compound & space group & case & theory & solution energy E_sol (elemental solute reference) [eV] \\
\hline
elemental ruthenium & P63/mmc, no. 194 & single tantalum impurity atom & ML-DFT (r2SCAN) & -0.71 \\
fcc palladium & - & single gold impurity atom & ML-DFT (r2SCAN) & -0.13 \\
elemental barium & Fd-3m, no. 227 & single sulfur impurity atom & ML-DFT (r2SCAN) & -2.80 \\
nickel & C2/m, no. 12 & single yttrium impurity atom & ML-r2SCAN+rVV10 & 0.55 \\
hafnium metal & P63/mmc, no. 194 & single yttrium impurity atom & ML-DFT (r2SCAN) & 0.64 \\
wolfram & Fm-3m, no. 225 & single lanthanum impurity atom & ML-DFT (r2SCAN) & 5.15 \\
elemental tin & I41/amd, no. 141 & single strontium impurity atom & ML-DFT (r2SCAN) & -1.18 \\
A15 columbium & - & single zinc impurity atom & ML-DFT (r2SCAN) & -0.22 \\
Y & P63/mmc & dilute Mg solute & ML-DFT (r2SCAN) & -0.05 \\
iridium & Im-3m, no. 229 & single palladium impurity atom & ML-DFT (r2SCAN) & 0.62 \\
bcc vanadium metal & - & single zinc impurity atom & ML-DFT (r2SCAN) & -0.05 \\
arsenic & R-3m, no. 166 & single manganese impurity atom & ML-r2SCAN+rVV10 & 0.26 \\
aluminium & I4/mmm, no. 139 & single barium impurity atom & ML-DFT (r2SCAN) & 2.76 \\
fcc gold & - & single aluminum impurity atom & ML-DFT (r2SCAN) & -0.82 \\
elemental phosphorus & Cmce, no. 64 & single nickel impurity atom & ML-r2SCAN+rVV10 & 0.77 \\